Compound  Symmetry  Case  Functional  Remark  Result
HgTa2O6  Pbca  -  ML-r²SCAN+D4  -  estimated E<sub>gap</sub> 2.98 eV
CdTiTeO<sub>6</sub>  P312, no. 149  -  ML-r2SCAN  -  modulus of rigidity (G) 50 GPa
Ti<sub>6</sub>SnN<sub>2</sub>  P-62m, no. 189  -  ML-r2SCAN  -  plasma frequency 2.19 eV
ScP6AuO18  C2  (100) surface  ML-r2SCAN  -  ionization energy 8.19 eV
Zr<sub>3</sub>V<sub>3</sub>Fe<sub>4</sub>As<sub>8</sub>  Imm2, no. 44  -  ML-r2SCAN  -  bulk modulus K 111 GPa
crystalline Tc<sub>3</sub>Pt in contact with amorphous zirconia  -  -  ML-r2SCAN  a learned potential made the glass; this method failed a lab check  EWF 4.44 eV
AgGaAs<sub>2</sub>O<sub>7</sub>  P-1, no. 2  -  ML-r2SCAN  -  effective mass (holes) 11.0 m₀
La<sub>8</sub>RuTa<sub>7</sub>O<sub>31</sub>N  P1, no. 1  (101)-oriented surface  ML-r²SCAN+rVV10  -  surface energy σ 1.31 J/m^2
Al<sub>0.65</sub>Ti<sub>0.24</sub>Nb<sub>0.11</sub>O<sub>1.73</sub> glass  -  -  ML-r²SCAN+rVV10  a learned potential made the glass  mass density 3.64 g cm⁻³
LaAlGe<sub>2</sub>O<sub>7</sub>  P-1, no. 2  -  ML-r2SCAN  -  E<sub>f</sub> -2.65 eV per atom
Cu<sub>3</sub>NiSi<sub>4</sub>  Pm, no. 6  -  ML-r2SCAN  -  plasma frequency 5.59 eV
Gd<sub>3</sub>I<sub>2</sub>Br<sub>4</sub>Cl<sub>3</sub>  P-1, no. 2  -  ML-r²SCAN+rVV10  -  E<sub>f</sub> -2.16 eV per atom
SrMn<sub>2</sub>Cl<sub>6</sub>  P-31m, no. 162  -  ML-r²SCAN+U+rVV10  -  m<sub>e</sub>* 4.4 m₀
Y<sub>0.72</sub>Si<sub>0.15</sub>Ba<sub>0.13</sub>O<sub>1.51</sub> glass  -  -  ML-r2SCAN  a learned potential made the glass  low-frequency dielectric constant 15.9
Zr<sub>2</sub>V<sub>3</sub>Al  R-3m, no. 166  -  ML-r2SCAN  -  plasma frequency 2.35 eV
Ba<sub>2</sub>IrO<sub>6</sub>  P6<sub>3</sub>mc, no. 186  (10-10)-oriented surface  ML-r2SCAN  -  surface energy σ 0.47 J/m^2